# Predictions of a model fitted to DFT for possibly hypothetical materials

[ML-r2SCAN with hybrid band edges] amorphous Tb₂O₃/InGaSb₂ (remark: a learned potential made the glass; this method failed a lab check; 4f levels left out): conduction-band offset ΔE_c (barrier for electrons) = 2.53 eV
[ML-r2SCAN with hybrid band edges] amorphous Ga₀.₆Si₀.₄O₁.₄₆N₀.₁₆/InGaAs₂ (remark: a learned potential made the glass; this method failed a lab check): conduction-band offset ΔE_c (barrier for electrons) = 1.95 eV
[ML-r2SCAN with hybrid band edges] amorphous Mg₀.₆Ti₀.₄O₁.₄/Si (remark: a learned potential made the glass; this method failed a lab check): conduction-band offset ΔE_c (barrier for electrons) = 0.92 eV
[ML-r2SCAN with hybrid band edges] amorphous Ti₂Sc₂O₇/SiGe (remark: a learned potential made the glass; this method failed a lab check): conduction-band offset ΔE_c (barrier for electrons) = 0.97 eV
[ML-r2SCAN with hybrid band edges] amorphous YO₁.₀₉N₀.₂₇/single-layer MoS₂ (remark: a learned potential made the glass; this method failed a lab check): conduction-band offset ΔE_c (barrier for electrons) = 2.76 eV
[ML-r2SCAN with hybrid band edges] amorphous Zr₀.₉Al₀.₁O₁.₉₅/GaP (remark: a learned potential made the glass; this method failed a lab check): conduction-band offset ΔE_c (barrier for electrons) = 1.03 eV
[ML-r2SCAN with hybrid band edges] amorphous Ir0.9Hf0.1O2 on InGaAs2 (remark: a learned potential made the glass; this method failed a lab check): conduction-band offset ΔE_c (barrier for electrons) = 1.74 eV
[ML-r2SCAN with hybrid band edges] amorphous Ta₀.₈Ge₀.₂O₂.₄/single-layer WSe₂ (remark: a learned potential made the glass; this method failed a lab check): conduction-band offset ΔE_c (barrier for electrons) = 0.32 eV